Estimated by a model fitted to DFT

surrogate r²SCAN+rVV10 run on P-6m2 WC(10-10) on P63/mmc Zr(0001) finished: work of separation = 5.52 J/m²